Estimates for ideal, clean interfaces

ML-r2SCAN+rVV10 run on Pnnm PtGe2(101) on C2/c Y2SiO5(20-1) (remark: this method failed a lab check: work of separation) finished: work per unit area to separate the interface into two free surfaces = 1.03 J/m^2
ML-r2SCAN+rVV10 run on rhombohedral Pd20Te7(01-12)/tetragonal lanthanum fluorosulfide (001) interface (remark: this method failed a lab check: work of separation) finished: work per unit area to separate the interface into two free surfaces = 0.99 J/m^2
ML-r2SCAN+rVV10 run on I4/mmm In(001) on Fm-3m DyH2(110) finished: work per unit area to separate the interface into two free surfaces = 1.26 J/m^2
ML-r2SCAN+rVV10 run on orthorhombic scandium monogermanide (111)/cubic lithium bromide (110) interface (remark: this method failed a lab check: work of separation) finished: work per unit area to separate the interface into two free surfaces = 0.38 J/m^2